| Formula | Space group | Case | Theory | Remark | Result |
|---|---|---|---|---|---|
| WSi2 on ZnO(0001) | - | - | ML-r2SCAN meta-GGA | - | interface energy E_int -0.26 J/m² |
| Rh2Se3 | #163 | - | ML-r2SCAN meta-GGA | - | room-temperature resistivity 90 μΩ-cm |
| As2FeSe4S2 | #160 | - | ML-HSE06 hybrid DFT | - | estimated energy gap 0.09 eV |
| NbCoRuIn | #216 | - | ML-r2SCAN meta-GGA | - | shear modulus 81 GPa |
| PtS | P42/mmc | interstitial H | ML-r²SCAN with HSE06 band edges | further charges may be stable | (+/0) donor level above the valence band 1.61 eV |
| Hf3Si2/AlGaAs2(110) Schottky contact | - | - | ML-r2SCAN meta-GGA | - | interface energy E_int 0.89 J/m² |
| amorphous Ni87Zr13 oxide | - | - | ML-r²SCAN+rVV10 | a learned potential made the glass | E 111 GPa |
| crystalline CuIr–Al2O3 interface | - | - | ML-r2SCAN meta-GGA | a learned potential made the glass; this method failed a lab check | effective work function (EWF) 5.10 eV |
| Ag3NbS4 | #215 | (100) surface plane | ML-r²SCAN+rVV10 | - | ionization potential 4.57 eV |
| CdAlSiAs3 | #4 | temperature: 300 | ML-r²SCAN+rVV10 | - | isotropic average of the lattice thermal conductivity tensor at room temperature without isotopic disorder (phonon Boltzmann equation, r2SCAN meta-GGA) 10.4 W m⁻¹ K⁻¹ |
| Si0.15625Ge0.84375/Ge on Si(110) | - | - | ML-HSE06+SOC | this method failed a lab check | Ev(first layer) - Ev(second layer) -0.18 eV |
| melt-quenched amorphous Se0.4Si0.24Sb0.2As0.16 | - | - | ML-r²SCAN+D3 | a learned potential made the glass | form. energy -0.13 eV per atom |
| single-layer HfSe2 supported on RuAl(110) | - | - | ML-r²SCAN+rVV10 | - | unrelaxed separation energy per unit area 1.21 J/m² |
| boron arsenide (BAs) | #194 | B_As | ML-HSE06 hybrid DFT | further charges may be stable | (+/0) donor level above the valence band 0.07 eV |
| Si8H12O4 | #2 | v_O (q = 0), O-rich | ML-r²SCAN+rVV10 | - | E_form 4.48 eV |
| AlAs/Al0.8125Ga0.1875As0.6875Sb0.3125 heterojunction, coherently strained to (110)-oriented InP | - | - | ML-HSE06+SOC | this method failed a lab check | Ev(first layer) - Ev(second layer) -0.40 eV |